Formula & Space group & Functional & Estimated band gap [eV] \\
\hline
Au5Pd12La2 & I-42d & ML-r²SCAN & 0.00 \\
PbCs4S4 & P21/c & ML-r2SCAN+rVV10 & 2.10 \\
Ba3Sr2CaMg6Si6 & P-3m1 & ML-r²SCAN & 0.00 \\
Au6Cu5Pd & P-6m2 & ML-r²SCAN & 0.00 \\
K3GaTe4RuSe & Amm2 & ML-r²SCAN & 0.53 \\
Rb9Cu3Si12B4Os & Pmmn & ML-r²SCAN & 0.84 \\
C10H14Mg2 & P21/c & ML-r2SCAN+rVV10 & 3.64 \\
Ba3P4Pb3O16 & P422 & ML-r2SCAN+rVV10 & 4.40 \\